ML estimates (not first-principles results)

Ba3SnO5 (barium tin oxide) [P4/ncc], potassium substituting for barium by ML-r2SCAN, against HSE06's band edges => defect's deepest level, from the nearer band edge 0.89 eV
Cu3PSe2S2 [Pmn21], Ni on Cu's site by ML-r2SCAN, against HSE06's band edges => defect's deepest level, from the nearer band edge 0.54 eV
lanthanum orthotantalate [P2_1/c], ruthenium substituting for tantalum by ML-r2SCAN, against HSE06's band edges => defect's deepest level, from the nearer band edge 2.20 eV
K4In3GaP4 (potassium indium gallium phosphide) [Pm], interstitial fluorine by ML-r2SCAN, against HSE06's band edges => defect's deepest level, from the nearer band edge 0.370 eV
CuHg2Be2GaTe6 [P21], interstitial H by ML-r2SCAN+rVV10, against HSE06's band edges => defect's deepest level, from the nearer band edge 0.52 eV
Zr2Hf4Se3S6O3 [P2_1], magnesium substituting for zirconium by ML-r2SCAN, against HSE06's band edges => defect's deepest level, from the nearer band edge 0.55 eV
Mg4Se3S [R3m], bromine substituting for selenium by ML-r2SCAN+rVV10, against HSE06's band edges => defect's deepest level, from the nearer band edge 0.53 eV
Ga3AlP4 (gallium aluminum phosphide) [I-42m], manganese substituting for aluminum by ML-r2SCAN, against HSE06's band edges => defect's deepest level, from the nearer band edge 0.64 eV
Mg2CdO3 [P-3m1], interstitial N by ML-r2SCAN, against HSE06's band edges => defect's deepest level, from the nearer band edge 1.56 eV
GeSe2 [Ibam], Ni on Ge's site by ML-r2SCAN+rVV10, against HSE06's band edges => defect's deepest level, from the nearer band edge 0.78 eV
Cu2Hg2Be3SiTe8 [C2], interstitial H by ML-r2SCAN, against HSE06's band edges => defect's deepest level, from the nearer band edge 0.438 eV
CdAg2SiSe3S [Cm], aluminum substituting for sulfur by ML-r2SCAN+rVV10, against HSE06's band edges => defect's deepest level, from the nearer band edge 0.59 eV